Approximate values from a learned model for real and hypothetical materials (not simulated directly).

Calculations on the (110) surface of Th2Ir3Si (P-4b2) with ML-r2SCAN meta-GGA yield a work function Φ of 3.32 eV.
Calculations on Ba3 Cl1 In1 S4 (P21/c, No. 14) with ML-HSE06 hybrid DFT yield an optical permittivity ε_opt of 4.39.
With ML-r2SCAN meta-GGA, we obtain for a dilute Cu solute in Hf (P63/mmc) a solution energy relative to the elemental solute of 0.66 eV.
With ML-r2SCAN meta-GGA, we obtain for As4 Ba2 Ir6 K1 Si2 (I4/mmm, No. 139) an estimated electronic band gap of 0.00 eV.
Calculations on Fe22 Hf7 Ru1 Ta14 (P4/mmm, No. 123) with ML-r2SCAN meta-GGA yield a ΔE_f of -0.10 eV per atom.
Calculations on YbIn (110)/Sb2Te3 (0001) with ML-r²SCAN+rVV10 with HSE06 band edges (remark: this method failed a lab check) yield a Schottky barrier to the conduction band of -0.29 eV.
With ML-r²SCAN+rVV10 with HSE06 band edges, we obtain for monolayer MoSi2N4 on Ti2CCl2 (remark: this method failed a lab check) a Schottky barrier to the conduction band of 1.36 eV.
Calculations on a neutral In vacancy in NbRh9In2 (P4/mmm) (In-rich) with ML-r2SCAN meta-GGA yield a formation enthalpy of 3.15 eV.